Rough figures, taken from calculations and perturbed at random.

With the approximate HSE06 hybrid DFT functional, the migration barrier in the (1 0 0) plane for interstitial sulfur (S(i)) diffusion in monoclinic ZrO2 (charge state -2) (remark: r2SCAN's barrier changed by +0.90 eV from the smaller supercell to the larger, so it may not be converged in the cell's size; The r2SCAN search in 240 sites also met a path whose top is at only about 1.1 eV) works out to 2.08 eV.
With the approximate r2SCAN+rVV10 with HSE06 band edges functional, the conduction band discontinuity ΔE_c (positive if higher in InSe) for the indium monoselenide/tungsten diselenide vdW heterojunction works out to about -0.34 eV.
We consider the zinc-germanium pair (Zn(Al)–Ge(Al)) in sapphire (Al2O3) (remark: some electrons of Ge_Al–Zn_Al(-4) may be the host's own; Ge_Al–Zn_Al(-4) may not be converged), for which the approximate HSE06 hybrid DFT trap depth E_c − E_t (2-/4-) is 0.44 eV.
Approximate r2SCAN meta-GGA predicts the unrelaxed work of adhesion for largely disordered Pb on amorphous ZrO2 with 2 O/nm² between them (remark: a learned potential made the glass) to be about 1.8 J/m^2.
With approximate r2SCAN meta-GGA, the three-dimensional migration energy for Mn migration by the interstitial mechanism in LiTaO3 (R3c, rhombohedral, charge +2, unpaired electrons: 5) is 2.3 eV.
The approximate HSE06 hybrid DFT functional places the migration energy along [0 0 1] for interstitial phosphorus (P(i)) diffusion in α-quartz SiO2 (charge state -1) at about 1.4 eV.
For reference, the approximate r2SCAN with HSE06 band edges n-type SBH for a titanium silicon carbide/silicon(110) Schottky junction (remark: this method failed its lab check) is about 0.17 eV.
Using approximate HSE06 hybrid DFT, we find that the highest transition-state energy among solute hops for F migration by the vacancy mechanism in ZrSiO4 (I41/amd, zircon-type, on O's site, paired with a vacancy of O, charge +3) (remark: The r2SCAN search in 324 sites also met a path whose top is at only about 2.3 eV) is 3.08 eV.
We consider the hydrogen-carbon pair (H(i)–C(O)) in α-quartz SiO2 (P3221), for which the approximate PBE0 trap level E_t − E_v (0/-) is 5.41 eV.
For a system consisting of GaAs1−xPx (x = 0.125)/InxAl1−xP (x = 0.125), pseudomorphic on Al0.375Ga0.625P(001), the approximate HSE06 with spin–orbit coupling conduction band discontinuity ΔE_c (positive if higher in In0.125Al0.875P) is about -0.7 eV.
Note on the ZrSeS/antimony telluride vdW heterojunction: conduction band discontinuity ΔE_c (positive if higher in ZrSeS) with approximate r2SCAN+rVV10 with HSE06 band edges is -0.24 eV.
For an interstitial copper impurity at the film-substrate interface of Si0.75Ge0.25 on Si(110) (1.19×10¹⁴ cm⁻²) (remark: the alloy is an ordered stand-in), the E_seg (relative to bulk Si0.75Ge0.25) expected from approximate r2SCAN meta-GGA is about -0.07 eV.
For reference, the approximate r2SCAN meta-GGA solute–vacancy pair binding energy (negative = repulsive) for diffusion of iridium-site platinum via iridium vacancies in Ir is about 0.15 eV.
